Estimated by a model fitted to DFT

The Na–vacancy pair moving on the C sublattice in SiC (silicon carbide) in P63mc, no. 186 (4H, q=+1) was studied in estimated r2SCAN meta-GGA, where its migration barrier equals 4.92 eV.